Surrogate-model predictions

Within ML-predicted HSE, an aluminum–potassium defect pair (Al_Ti–K_i) in anatase (O2Ti) is found to have a binding energy for Al_Ti^0 + K_i^1+ → (Al_Ti-K_i)^1+ (positive = bound) of 0.27 eV.

Within ML-predicted HSE, Al on Zn's site next to interstitial N in InGaZnO4 (P2/m) (an ordered alloy) is found to have a binding energy for Al_Zn^1+ + N_i^1+ → (Al_Zn-N_i)^2+ (positive = bound) of -0.39 eV.

A molybdenum–tellurium defect pair (Mo_Ga–Te_O) in beta-Ga2O3 (C2/m) was studied in ML-HSE, where its binding energy for Mo_Ga^2+ + Te_O^1+ → (Mo_Ga-Te_O)^3+ (positive = bound) equals 0.2 eV.

An aluminum–zirconium defect pair (Al_N–Zr_Al) in wurtzite AlN was studied in surrogate HSE (remark: shallow levels aren't counted), where its (0/1−) acceptor level above the valence band equals 4.06 eV.